Calculated results with some random noise added

approximate hybrid DFT (HSE06) gives the complex formed by La substituting for Hf and Sn substituting for Hf in monoclinic HfO2 a binding energy of the complex for neutral pair from neutral constituents (positive means attraction) of 0.4 eV.
approximate hybrid DFT (HSE06) gives the complex formed by O substituting for C and a Si vacancy in 4H-SiC (space group P63mc, hexagonal) (remark: v_Si can rearrange into a lower defect) a binding energy of the complex for O_C× + V_Si′′ -> (O_C-V_Si)′′ (positive means attraction) of 5.23 eV.
approximate hybrid DFT (HSE06) gives the complex formed by C substituting for Al and an O vacancy in alpha-Al2O3 (remark: C_Al–v_O(+3) may not be converged; C_Al–v_O can rearrange into a lower defect) a binding energy of the complex for C_Al• + V_O•• -> (C_Al-V_O)••• (positive means attraction) of 0.63 eV.
approximate hybrid DFT (HSE06) predicts that the complex formed by Ca substituting for Zr and Sc substituting for Zr in monoclinic ZrO2 (space group P21/c, monoclinic) (remark: the host may rearrange around Ca_Zr–Sc_Zr(0); the host may rearrange around Ca_Zr(0)) has a binding energy of the complex for neutral pair from neutral constituents (positive means attraction) of 1.44 eV.
approximate hybrid DFT (HSE06) gives the complex formed by S at a substitutional site and Si at a substitutional site in cubic diamond (C) a binding energy of the complex for p-type limit, EF = Ev (positive means attraction) of -0.48 eV.
approximate hybrid DFT (HSE06) gives the complex formed by Be substituting for Ga and Be substituting for Ga in alpha-GaN a binding energy of the complex for Be_Ga′ + Be_Ga′ -> (Be_Ga-Be_Ga)′′ (positive means attraction) of -0.75 eV.
approximate hybrid DFT (HSE06) gives the complex formed by Be substituting for Ga and Be substituting for Ga in β-Ga2O3 (space group C2/m, monoclinic) (remark: the host may rearrange around Be_Ga–Be_Ga(+2)) a binding energy of the complex for Be_Ga• + Be_Ga• -> (Be_Ga-Be_Ga)•• (positive means attraction) of 0.35 eV.
approximate hybrid DFT (HSE06) predicts that Al on Si's site next to C on O's site in α-quartz SiO2 (space group P3221) (remark: Al_Si–C_O(+3) may not be converged) has a binding energy of the complex for Al_Si• + C_O•• -> (Al_Si-C_O)••• (positive means attraction) of 5.36 eV.